Estimated by a model fitted to DFT

Calculations on the Pt2Te3 (0001) [R-3m]/ScTe (10-10) [P6_3/mmc] interface with estimated r2SCAN+rVV10 yield a work of interfacial separation of 0.28 J/m^2.